Formula	Symmetry	Functional	Im ε_inter at ħω = 1 eV
Si2WMn3	R-3m	ML-r²SCAN	29.3
Ta3FeN4	I-42m, no. 121	ML-r²SCAN	23.6
Rh3Pt2Zn	P4mm	ML-r²SCAN	77
Ba2Ru3Ni5	C2, no. 5	ML-r²SCAN	40.6
LaRh2Al2	P4/nmm	ML-r²SCAN	38.3
Cu2As6P3W	I4/mmm, no. 139	ML-r²SCAN	24.4
HfSc2AuN	P4/mmm	ML-r²SCAN	18.1
Sc3RhAg2La3	P-62m	ML-r²SCAN	36.2